ML-r²SCAN+rVV10 with HSE06 band edges predicts that a Cs₂HgO₂(001) [I4/mmm]/GaAs(111)A [F4̄3m] junction, coincidence cell 3 has a VBO (Cs₂HgO₂ − GaAs) of -0.28 eV. ML-r²SCAN+rVV10 with HSE06 band edges gives P63/mmc YSF(10-10) on I-42d CuGaS2(101) a VBO (YSF − CuGaS₂) of -1.37 eV. ML-r²SCAN+rVV10 with HSE06 band edges predicts that a Mg₂V₂O₇(001) [P1̄]/BAs(110) [F4̄3m] junction has a VBO (Mg₂V₂O₇ − BAs) of -3.64 eV. ML-r²SCAN+rVV10 with HSE06 band edges gives an InN(101̄0) [P6₃mc]/PtP₂(100) [Pa3̄] junction a VBO (InN − PtP₂) of -0.82 eV. ML-r²SCAN+rVV10 with HSE06 band edges gives a Lu₂O₃(110) [Ia3̄]/GeAsSe(001) [Pnna] junction a VBO (Lu₂O₃ − GeAsSe) of -0.30 eV. ML-r²SCAN+rVV10 with HSE06 band edges predicts that a HfS₂(0001) [P3̄m1]/Rb₂SnCl₆(111) [Fm3̄m] junction has a VBO (HfS₂ − Rb₂SnCl₆) of 1.09 eV. ML-r²SCAN+rVV10 with HSE06 band edges gives a Xe(110) [Fm3̄m]/Cs₂HgO₂(101) [I4/mmm] junction a VBO (Xe − Cs₂HgO₂) of -4.03 eV. ML-r²SCAN+rVV10 with HSE06 band edges gives an AlAs(110) [F4̄3m]/ZnTe(110) [F4̄3m] junction a VBO (AlAs − ZnTe) of -0.24 eV.